Estimated by a model fitted to DFT

Q: What does surrogate r2SCAN+rVV10 give for a cubic LiBr (110)/cubic RbF (100) stack?
A: The interface separation energy is 0.34 J/m².

Task: estimate the surrogate r2SCAN+rVV10 result for a tetragonal CuInS2 (110)/cubic MgSe (100) stack.
Answer: interface separation energy 0.65 J/m²

Q: What does surrogate r2SCAN+rVV10 give for a rhombohedral SrNiF6 (10-10)/cubic CaO (100) stack?
A: The interface separation energy is 0.85 J/m².

Task: estimate the surrogate r2SCAN+rVV10 result for Im-3m W(110) on P63/m Nb3S4(11-20).
Answer: interface separation energy 2.29 J/m²

Task: estimate the surrogate r2SCAN+rVV10 result for a L10 NbIr (101)/orthorhombic SrNbO3 (010) stack.
Answer: interface separation energy 2.68 J/m²

Task: estimate the surrogate r2SCAN+rVV10 result for a tetragonal Hf5Te4 (100)/TiO2 (101) (I41/amd) stack (remark: this method failed a lab check: work of separation).
Answer: interface separation energy 1.05 J/m²

Task: estimate the surrogate r2SCAN+rVV10 result for a CsCl-type HoHg (111)/cubic GaSb (110) stack (remark: this method failed a lab check: work of separation).
Answer: interface separation energy 1.87 J/m²

Q: What does surrogate r2SCAN+rVV10 give for Pm-3n Mo3Ge(100) on P63/mmc AlTi4N3(0001)?
A: The interface separation energy is 4.92 J/m².

Task: estimate the surrogate r2SCAN+rVV10 result for an orthorhombic ZrTe5 (010)/cubic PtAl (111) stack.
Answer: interface separation energy 1.11 J/m²

Task: estimate the surrogate r2SCAN+rVV10 result for a rhombohedral AlF3 (01-12)/SiO2 (001) (I-42d) stack.
Answer: interface separation energy 2.73 J/m²

Task: estimate the surrogate r2SCAN+rVV10 result for a D03 LaMg3 (110)/cubic InP (110) stack (remark: this method failed a lab check: work of separation).
Answer: interface separation energy 1.67 J/m²

Task: estimate the surrogate r2SCAN+rVV10 result for a Ba (110) coating on TiO2-ended SrTiO3 (001) (remark: this method failed a lab check: a work of adhesion's change between two substrates).
Answer: work of interfacial separation per unit area 2.01 J/m²

Task: estimate the surrogate r2SCAN+rVV10 result for a fcc Ni (100)/rhombohedral IrF3 (10-11) stack (remark: this method failed a lab check: work of separation).
Answer: interface separation energy 2.32 J/m²

Task: estimate the surrogate r2SCAN+rVV10 result for a cubic SrTl (110)/trigonal Pr2O2Se (0001) stack (remark: this method failed a lab check: work of separation).
Answer: interface separation energy 0.82 J/m²

Task: estimate the surrogate r2SCAN+rVV10 result for an orthorhombic Ti9Se2 (010)/cubic HfRu (100) stack.
Answer: interface separation energy 3.7 J/m²

Task: estimate the surrogate r2SCAN+rVV10 result for a cubic LaMg (110)/fcc Pt (100) stack.
Answer: interface separation energy 4.79 J/m²

Q: What does surrogate r2SCAN+rVV10 give for a CuZn (110) coating on ZnAl2O4 (001) (remark: this method failed a lab check: a work of adhesion's change between two substrates)?
A: The work of interfacial separation per unit area is 0.88 J/m².

Q: What does surrogate r2SCAN+rVV10 give for P63/mmc PtSb(10-10) on P-6m2 WC(10-10)?
A: The interface separation energy is 1.52 J/m².

Q: What does surrogate r2SCAN+rVV10 give for a C15 NdPt2 (100)/hexagonal Dy (10-10) stack?
A: The interface separation energy is 3.42 J/m².

Q: What does surrogate r2SCAN+rVV10 give for an orthorhombic CoAsS (010)/orthorhombic BaTiO3 (100) stack?
A: The interface separation energy is 0.71 J/m².

Q: What does surrogate r2SCAN+rVV10 give for C2/m CoGe(001) on P4/mmm Ba2Nb5O9(001)?
A: The interface separation energy is 2.01 J/m².

Q: What does surrogate r2SCAN+rVV10 give for a cubic SrTiO3 (110)/tetragonal BaMoO4 (001) stack?
A: The interface separation energy is 0.88 J/m².

Task: estimate the surrogate r2SCAN+rVV10 result for P-62m TaN(10-10) on Fd-3m YNi2(100).
Answer: interface separation energy 4.4 J/m²

Task: estimate the surrogate r2SCAN+rVV10 result for an orthorhombic ScGe (001)/orthorhombic NiSi (111) stack.
Answer: interface separation energy 2.63 J/m²

Task: estimate the surrogate r2SCAN+rVV10 result for a cubic ScPt3 (111)/cubic CoAl (110) stack.
Answer: interface separation energy 4.06 J/m²

Q: What does surrogate r2SCAN+rVV10 give for a hexagonal Hf3Al3C5 (0001)/cubic LaH2 (111) stack?
A: The interface separation energy is 1.91 J/m².

Q: What does surrogate r2SCAN+rVV10 give for a trirutile MgTa2O6 (101)/wolframite InNbO4 (010) stack?
A: The interface separation energy is 1.12 J/m².

Q: What does surrogate r2SCAN+rVV10 give for a trigonal HfTe2 (0001)/tetragonal LaOCl (001) stack (remark: this method failed a lab check: work of separation)?
A: The interface separation energy is 0.22 J/m².

Q: What does surrogate r2SCAN+rVV10 give for a tetragonal CuAl2 (110)/cubic ThN (111) stack?
A: The interface separation energy is 2.86 J/m².

Task: estimate the surrogate r2SCAN+rVV10 result for a CsCl-type YbIn (100)/B2 ErMg (111) stack.
Answer: interface separation energy 2.37 J/m²

Task: estimate the surrogate r2SCAN+rVV10 result for a tetragonal MnIr (112)/NaTl-type LiGa (111) stack.
Answer: interface separation energy 2.73 J/m²

Q: What does surrogate r2SCAN+rVV10 give for a cubic ZrIr3 (100)/hexagonal NbN (10-10) stack?
A: The interface separation energy is 3.26 J/m².